Surrogate-model predictions

When the nearest-neighbour pair of an interstitial Co atom and substitutional C on the O site in baddeleyite-type HfO2 is calculated with ML-HSE06 (remark: shallow levels aren't counted), the ε(+6/+5) − E_V is 1.85 eV.

We ran ML-estimated HSE06 on vacancy-mediated molybdenum diffusion in SiC (space group F-43m) (3C, on Si's site, paired with a vacancy of Si, charge +3) and found that its diffusion barrier is 5.96 eV.

When substitutional calcium on the zirconium sublattice paired with a nitrogen interstitial in monoclinic ZrO2 is calculated with ML-estimated HSE06, the pair binding energy for a Fermi level at the conduction band's bottom is -0.54 eV.

We ran estimated r2SCAN on Fe_int with charge +3 in wurtzite AlN and found that its long-range migration barrier is 2.01 eV.

When the Na_Si-P_Si complex in α-quartz SiO2 is calculated with estimated HSE06 (remark: shallow levels aren't counted), the -1/-2 level below the conduction band minimum is 4.47 eV.

We ran ML-estimated HSE06 on Ag substituting for Zr and P at a site normally held by Hf side by side in Hf0.5Zr0.5O2 in hafnia's polar orthorhombic form, with Hf and Zr in alternate (001) planes and found that its binding energy (positive if they attract) (Ag_Zr(-3) + P_Hf(-1) → Ag_Zr–P_Hf(-4)) is 0.18 eV.

When Ga on a lattice site complexed with the vanadium interstitial in diamond cubic Si (space group #227) is calculated with ML-estimated HSE06, the complex binding energy (neutral pair from neutral constituents, positive = bound) is 1.64 eV.

When the first-neighbour pair formed by K at a site normally held by Al and C substituting for O in θ-Al2O3 (space group C2/m) is calculated with ML-predicted HSE06 (remark: shallow levels aren't counted), the transition level below conduction band (-3/-4) is 0.98 eV.